Formula & Theory & Remark & Interfacial work of separation [J/m2] \\
\hline
interface between Au(111) and NiGe(011) & ML-r2SCAN+rVV10 & this method failed a lab check & 2.03 \\
RuAl(110) on CoO-ended PtCoO2(01−11) (delafossite structure) & ML-r2SCAN+rVV10 & this method failed a lab check & 3.03 \\
interface between CuAu(101) and Ta$_{2}$C(01$\bar{1}$2) & ML-r2SCAN+rVV10 & this method failed a lab check & 3.38 \\
interface between Sc(0001) and TaSi$_{2}$(11$\bar{2}$1) & ML-r2SCAN+rVV10 & this method failed a lab check & 3.66 \\
interface between Ru(0001) and V$_{2}$C(111) & ML-r2SCAN+rVV10 & this method failed a lab check & 4.46 \\
interface between Fe(110) and Ti$_{2}$N(111) & ML-r2SCAN+rVV10 & this method failed a lab check & 3.54 \\
RuAl(110) on WSi2(110) (molybdenum disilicide structure) & ML-r2SCAN+rVV10 & this method failed a lab check & 4.47 \\
interface between Rh(001) and PbF$_{2}$(111) & ML-r2SCAN+rVV10 & this method failed a lab check & 0.97 \\
interface between Rh(001) and N-terminated tungsten carbide-structured TaN(10$\bar{1}$2) & ML-r2SCAN+rVV10 & this method failed a lab check & 3.14 \\
Nb(110) on LaInO3(100) (orthorhombic perovskite structure) & ML-r2SCAN+rVV10 & this method failed a lab check & 3.06 \\
interface between RuAl(110) and NbN(001) & ML-r2SCAN+rVV10 & this method failed a lab check & 2.94 \\
interface between Pd(001) and V-terminated V$_{3}$Si(001) & ML-r2SCAN+rVV10 & this method failed a lab check & 4.98 \\
Zn(0001) on RhSi(001) (FeSi structure) & ML-r2SCAN+rVV10 & this method failed a lab check & 1.77 \\
Cu(001) on Ti-ended Ti2AlC(0001) (211 MAX structure) & ML-r2SCAN+rVV10 & this method failed a lab check & 4.32 \\
interface between Re(0001) and LaPO$_{4}$(001) & ML-r2SCAN+rVV10 & this method failed a lab check & 1.00 \\
interface between Al(001) and Al-terminated Ti$_{3}$AlC$_{2}$(0001) & ML-r2SCAN+rVV10 & this method failed a lab check & 2.26 \\
interface between Cd(0001) and C54-structured TiSi$_{2}$(010) & ML-r2SCAN+rVV10 & this method failed a lab check & 1.40 \\
interface between Au(001) and ZrN(110) & ML-r2SCAN+rVV10 & this method failed a lab check & 2.75 \\
interface between Cu(001) and Mo$_{5}$Si$_{3}$(101) & ML-r2SCAN+rVV10 & this method failed a lab check & 3.55 \\
interface between Au(001) and NiGe(011) & ML-r2SCAN+rVV10 & this method failed a lab check & 2.20 \\
interface between Sr(001) and SrF$_{2}$(111) & ML-r2SCAN+rVV10 & this method failed a lab check & 0.41 \\
Ta(110) on N-ended MoN(11−20) (δ-MoN structure) & ML-r2SCAN+rVV10 & this method failed a lab check & 4.47 \\
Hf(0001) on TaN-ended Ta2N(−12−11) (ε-Fe2N structure) & ML-r2SCAN+rVV10 & this method failed a lab check & 4.29 \\
interface between Rh(111) and ZnTiO$_{3}$(10$\bar{1}$4) & ML-r2SCAN+rVV10 & this method failed a lab check & 1.50 \\
interface between Rh(111) and N-terminated Ta$_{2}$N(0001) & ML-r2SCAN+rVV10 & this method failed a lab check & 2.75 \\
interface between Na(110) and SrVO$_{3}$(110) & ML-r2SCAN+rVV10 & this method failed a lab check & 1.00 \\
Pt(001) on ReO3(110) (rhenium trioxide structure) & ML-r2SCAN+rVV10 & this method failed a lab check & 0.74 \\
interface between CoAl(110) and Y-terminated YB$_{2}$(11$\bar{2}$1) & ML-r2SCAN+rVV10 & this method failed a lab check & 2.59 \\
interface between Bi(0001) and NbN(110) & ML-r2SCAN+rVV10 & this method failed a lab check & 1.28 \\
interface between Tl(0001) and OsO$_{2}$(110) & ML-r2SCAN+rVV10 & this method failed a lab check & 1.53 \\
Pt(001) on Ni2Si(101) (Co2Si structure) & ML-r2SCAN+rVV10 & this method failed a lab check & 4.37 \\
interface between Bi(0001) and TaN-terminated Ta$_{2}$N($\bar{1}$2$\bar{1}$1) & ML-r2SCAN+rVV10 & this method failed a lab check & 1.52 \\